A fitted model's guesses for possibly hypothetical materials (not simulated directly)

1. RuTePd (P21/c), neutral Te vacancy: ML-r2SCAN+rVV10 change of the net moment by a vacancy 0.005 μB
2. Hf4TaN4 (I4/m, #87), neutral nitrogen vacancy: ML-DFT-r2SCAN change of the net moment by a vacancy 0.002 μB
3. AgCuZnSiSeS3 (P1), neutral Cu vacancy: ML-DFT-r2SCAN change of the net moment by a vacancy 0.000 μB
4. Ba3MnNb2O9 (P-3m1, #164), neutral oxygen vacancy: ML-r2SCAN+U change of the net moment by a vacancy 0.013 μB
5. Li3Sn2Se2 (R-3m), neutral Se vacancy: ML-DFT-r2SCAN change of the net moment by a vacancy -0.002 μB
6. P2SnS4 (R-3m), neutral S vacancy: ML-DFT-r2SCAN change of the net moment by a vacancy -0.005 μB
7. ZnTi3N2 (P63/mmc, #194), neutral nitrogen vacancy: ML-DFT-r2SCAN change of the net moment by a vacancy 0.001 μB
8. Mg2CoLiIr2 (Ama2, #40), neutral cobalt vacancy: ML-DFT-r2SCAN change of the net moment by a vacancy 2.173 μB
9. SrTlCdAsO6 (R3, #146), neutral oxygen vacancy: ML-DFT-r2SCAN change of the net moment by a vacancy 0.000 μB
10. Cs5Mg2In2ReS10 (C2/c, #15), neutral magnesium vacancy: ML-r2SCAN+rVV10 change of the net moment by a vacancy 0.004 μB
11. CaLa2O4 (Pnma, #62), neutral oxygen vacancy: ML-DFT-r2SCAN change of the net moment by a vacancy 0.007 μB
12. TbTh2GeC2N (C2, #5), neutral carbon vacancy: ML-DFT-r2SCAN (remark: 4f moments left out) change of the net moment by a vacancy 0.004 μB
13. Mg2GeSiN4 (I-42m), neutral N vacancy: ML-DFT-r2SCAN change of the net moment by a vacancy 1.022 μB
14. Zr3GeC2 (P63/mmc), neutral Ge vacancy: ML-DFT-r2SCAN change of the net moment by a vacancy 0.000 μB
15. ZnCr2Se2S2 (F-43m, #216), neutral sulfur vacancy: ML-DFT-HSE06 change of the net moment by a vacancy 0.982 μB
16. BiAl(BO3)2 (R-3), neutral O vacancy: ML-r2SCANh change of the net moment by a vacancy 0.002 μB
17. Bi4GeS7 (P-3m1, #164), neutral sulfur vacancy: ML-r2SCAN+D4 change of the net moment by a vacancy 0.001 μB
18. BaCuSnS3 (Cmcm), neutral Cu vacancy: ML-DFT-r2SCAN change of the net moment by a vacancy -0.001 μB
19. Sc3GaS2 (Immm, #71), neutral sulfur vacancy: ML-DFT-r2SCAN change of the net moment by a vacancy 0.004 μB
20. Ba2Au3In6 (P-62m, #189), neutral barium vacancy: ML-DFT-r2SCAN change of the net moment by a vacancy 0.000 μB
21. BeNp4Te2Cl12 (P-1), neutral Cl vacancy: ML-r2SCAN+rVV10 change of the net moment by a vacancy 1.198 μB
22. ZnInSbTe (R3m, #160), neutral tellurium vacancy: ML-r2SCAN+rVV10 change of the net moment by a vacancy -0.002 μB
23. Pm6KSe5 (C2/m, #12), neutral selenium vacancy: ML-DFT-r2SCAN (remark: 4f moments left out) change of the net moment by a vacancy -0.001 μB
24. Rb2Si2Ag4GeTe11 (Ama2, #40), neutral silver vacancy: ML-DFT-r2SCAN change of the net moment by a vacancy 0.001 μB